Compound, Symmetry, System, Theory, Remark, Result
Na in Ir at 800 K, -, -, ML-r2SCAN, -, free energy of grain boundary segregation -0.90 eV
Ca2Ge3O8, P4332, -, ML-r2SCAN, -, direction-averaged phonon thermal conductivity of the isotopically pure crystal at 300 K from the Boltzmann transport equation with r2SCAN 5.6 W/m·K
ScAl₃N₄ (010) [Cm] [wurtzite (11-20)]/AgGaTe₂ (101) [I4̄2d], -, -, ML-r²SCAN+rVV10, this method failed a lab check, work of separation 0.75 J/m^2
RhIr₂Te₆, C2/m, "neutral rhodium-site vacancy (V_{Rh}), Rh-rich chemical potentials", ML-r2SCAN, -, formation energy E_f 2.10 eV
Ba₇Ca₁₄Co₄Ni₈Sb₃₉, R3m, -, ML-r2SCAN, -, ΔH_f -0.73 eV/atom
1L-PtTe₂ on a ZrSiSe electrode, -, -, ML-r²SCAN+rVV10, -, unrelaxed W_sep 0.32 J/m^2
CsKZnPH, Cmc2₁, for T = 300 K, ML-r²SCAN+rVV10, -, lattice thermal conductivity κ_l in the absence of isotopic disorder 1.46 W/m·K
Sc8Ta2W2Se3, P-62m, -, ML-r2SCAN, -, plasma frequency 1.83 eV
tristrontium tungstate, R3̄, lithium at the strontium position (Li_{Sr}), ML-r²SCAN with HSE06 band edges, further charges may be stable, (0/-) defect level above the top of the valence band 1.49 eV
Ta₅Zn₄Si₄, I4/m, -, ML-r2SCAN, -, K_0 179 GPa
Ca3MgCoF10, I-42m, -, ML-r²SCAN+U and HSE06, -, ion-clamped dielectric constant 2.12
YPt2 on InAs(001), -, -, ML-r2SCAN, -, interface energy 0.38 J/m^2
amorphous Si57Y38Zr5 oxide, -, -, ML-r²SCAN with HSE06's shift, a learned potential made the glass; this method failed a lab check, estimated Tauc band gap 6.04 eV
Sr₆Co₆IBr₂, P6̄m2, -, ML-r2SCAN, -, ΔH_f -0.62 eV/atom
amorphous Si₁₁C₃₃O₁₀H₄₆ (2.290 g/cc), -, -, ML-r2SCAN, a learned potential made the glass, static relative permittivity 5.33
Ti₃Mo₂Co, R3, -, ML-r2SCAN, -, G 51 GPa
KIn₉As₈Te₂, I4̄m2, -, ML-r²SCAN+rVV10, -, K_0 47.4 GPa
zinc tin antimonide, I4̄2d, lithium at the zinc position (Li_{Zn}), ML-HSE06, further charges may be stable, (0/-) defect level above the top of the valence band 0.02 eV
bilayer Sb2SeS2, -, -, ML-r²SCAN+rVV10, this method failed a lab check, work of separation 0.287 J/m^2
ZrNi₂P₂, Pmma, -, ML-r²SCAN+rVV10, -, α_V/3 at 300 K 10.2 ×10⁻⁶ K⁻¹
V₆Co₇Al, C2/m, -, ML-HSE06, -, estimated band gap 0.00 eV
CBTS, P2₁/m, -, ML-r2SCAN, -, G 22.9 GPa
BaLaMg₄Pt₂, Amm2, -, ML-r2SCAN, -, plasma frequency 3.14 eV
NiIr₂O₄, Fd3̄m, -, ML-r2SCAN, -, direction-averaged phonon thermal conductivity of the isotopically pure crystal at 300 K from the Boltzmann transport equation with r2SCAN 27.9 W/m·K